Estimated by a model fitted to DFT

Compound  Functional  Remark  Work of separation [J/m²]
L10 MnPt (001)/orthorhombic Ru5Si3 (010)  ML-r2SCAN+rVV10  -  4.1
hexagonal Hf2S (0001)/orthorhombic AuSn4 (001)  ML-r2SCAN+rVV10  -  3
Al(111) on LaAlO3(10−10) (rhombohedral perovskite structure)  ML-r2SCAN+rVV10  this method failed a lab check: a work of adhesion's change between two substrates  1.1
monoclinic Bi2In4S9 (100)/tetragonal AlInP2 (112) [zincblende (110)]  ML-r2SCAN+rVV10  -  0.6
Pm-3m Cu3Au(110) on I-42d CaGeN2(001)  ML-r2SCAN+rVV10  this method failed a lab check: work of separation  2
hexagonal BaAg5 (0001)/cubic CeO2 (111)  ML-r2SCAN+rVV10  this method failed a lab check: work of separation  1.2
Pm-3m Ti3AlN(100) on P4/mmm NbIr(101)  ML-r2SCAN+rVV10  -  3.8
film of NiAl (110) on rock salt-structured VN (110)  ML-r2SCAN+rVV10  this method has passed no lab check, and failed one on pairs that react  3.1